Estimates, from a fitted model

For each compound: ML-estimated bandgap [electron-volts]; ML-estimated Debye temperature θ_D [K]; ML-estimated thermal conductivity [W/(cm K)]; ML-estimated melting point [K]
BaAlBO3Cl0.15F1.85: 7.44 412 0.030 1400
As2 Li1: 1.11 287 0.023 890
Na0.7Ag0.3InSe2: 1.90 184 0.0078 990
Ag1 F1 Mn1 O4 S1 [No. 15]: 4.14 300 0.012 950
ZrS1.95O0.05: 1.84 274 0.067 1600
B3 Lu1 O9 Sr3: 6.30 421 0.019 1800
Br1 O8 Se3 Sr3: 4.32 282 0.014 1200
Si0.9Nd0.1AgS2: 2.63 236 0.0056 1100
Na0.35ZnCu1.65SnS4: 1.54 294 0.021 1200
CaTb2Ga2S7: 2.76 294 0.012 1400
Na3Mg3Sc3B2O12: 5.60 636 0.034 1800
Bi1 La1 O1 S1 Te1: 0.38 195 0.012 1400
Hg3Se0.8Te1.2MoO10: 3.40 196 0.0070 850
Mn6 O26 Re6 Ti3: 0.88 427 0.030 1500
Nd2Ir1.98Ru0.02O7 [No. 227]: 0.03 417 0.038 1900
CoReO4: 1.22 428 0.050 1400
La2 Li2 O10 Pd3: 1.54 415 0.031 1500
Ge(SO4)2 (germanium(IV) sulfate): 5.94 422 0.042 760
O31 Ta4 Y6 Zr6: 4.56 497 0.021 2400
Gd3 N9 O1 Si5 [No. 57]: 4.13 574 0.056 2200
Mn1 O1 S1: 2.40 380 0.034 1200
Cl3 K2 Tl1: 4.72 169 0.009 740
Tl2NiSnS4: 1.28 180 0.0075 990
CsH5C4.8Si1.2O6Br2: 4.82 211 0.013 500